Properties predicted by machine learning for materials that may not exist

We ran ML-r2SCAN+rVV10 on bilayer Nb2Te6I (remark: this method failed a lab check) and found that its work of separation is 0.31 J/m².

When bilayer Ti2AsSe2 is calculated with ML-r2SCAN+rVV10 (remark: this method failed a lab check), the work of separation is 0.37 J/m².

We ran ML-r2SCAN+rVV10 on bilayer Bi2SeS2 (remark: this method failed a lab check) and found that its work of separation is 0.27 J/m².

When bilayer VTe2Br2 is calculated with ML-r2SCAN+rVV10 (remark: this method failed a lab check), the work of separation is 0.24 J/m².

We ran ML-r2SCAN+rVV10 on bilayer ScPS4 (remark: this method failed a lab check) and found that its work of separation is 0.23 J/m².

When bilayer CuInP2Se6 is calculated with ML-r2SCAN+rVV10 (remark: this method failed a lab check), the work of separation is 0.28 J/m².

We ran ML-r2SCAN+rVV10 on bilayer Cr(OH)2 (remark: this method failed a lab check) and found that its work of separation is 0.70 J/m².

When bilayer PdPS is calculated with ML-r2SCAN+rVV10 (remark: this method failed a lab check), the work of separation is 0.44 J/m².

When bilayer NiBi2O4 is calculated with ML-r2SCAN+rVV10 (remark: this method failed a lab check), the work of separation is 0.43 J/m².

We ran ML-r2SCAN+rVV10 on bilayer Lu2GeCl2 (remark: this method failed a lab check) and found that its work of separation is 0.24 J/m².

We ran ML-r2SCAN+rVV10 on bilayer LuTe3 (remark: this method failed a lab check) and found that its work of separation is 0.39 J/m².

We ran ML-r2SCAN+rVV10 on bilayer WCl3 (remark: this method failed a lab check) and found that its work of separation is 0.22 J/m².